Note: every value here is a machine-learned estimate of the named method's result; none was calculated or measured. Some random noise has been added.

Property: binding energy Eb (positive means attraction) for neutral pair from neutral constituents; system: the Nb_Ge–W_Ge center in Ge; ML-DFT-HSE06 value: about 2.31 eV.
At the ML-DFT-HSE06 level, the complex binding energy (sum of the two neutral formation energies minus that of the neutral pair) for a pair of adjacent defects in molybdenum ditelluride monolayer comprising Cu at a site normally held by Te and the Nb_Te substitutional defect is about 0.70 eV.
Evaluating the dopant segregation energy (best interface site relative to the semiconductor interior, negative if the interface is preferred) for a single H interstitial at the magnesium/silicon(110) interface (remark: an idealized interface) with ML-DFT-r2SCAN gives about -1.42 eV.
Evaluating the relaxed adhesion energy (work per area to split the interface, minimized over which surface keeps the impurity) for zinc blende-type silicon carbide (110) covered first with 2.8e14 S atoms per square centimetre and then with titanium nitride (001) (remark: this method failed its lab check) with ML-r²SCAN+rVV10 gives 0.8 J m-2.
The ML-DFT-HSE06 number for the association energy (positive = bound) for neutral defects of the silicon–ruthenium complex (Si_O–Ru_i) in cassiterite (tin(IV) oxide) is about 2.23 eV.
Question: For a pair of adjacent defects in molybdenum ditelluride monolayer comprising the Nb adatom and an added Cl atom on top of the layer, what is the neutral-state binding energy in ML-DFT-HSE06? Answer: 0.8 eV.
Using ML-DFT-HSE06, we find that the total association energy (energy released when the vacancy and all dopants come together, all species neutral) for a cluster of two Zn and one P substituted next to a vacancy in diamond cubic silicon (#227) is 5.29 eV.
